| compound | symmetry | method | result |
|---|---|---|---|
| brownmillerite Ca2Al2O5 | - | ML-HSE06, on the structure from r²SCAN+rVV10 | electronic contribution to the relative permittivity at the HSE06 level 3.12 |
| Mg3B6C8 | P63 | ML-r2SCAN | high-frequency dielectric constant 7.90 |
| LaWO4Br | Pnma | ML-r2SCAN | high-frequency dielectric constant 4.07 |
| orthorhombic RbPN2 | Pmc2_1 | ML-r2SCAN | high-frequency dielectric constant 3.62 |
| orthorhombic TeSO4 | Pmc2_1 | ML-r2SCAN | r2SCAN high-frequency relative permittivity 4.05 |
| trigonal LaGeAlO5 | P3_1 | ML-HSE06, on the structure from r²SCAN | electronic contribution to the relative permittivity at the HSE06 level 3.24 |
| orthorhombic Co2Cu4F15 | Pmn2_1 | ML-HSE06 | high-frequency dielectric constant 3.52 |
| monoclinic Ag2Sc2SiS6 | Cc | ML-r2SCAN | r2SCAN high-frequency relative permittivity 6.91 |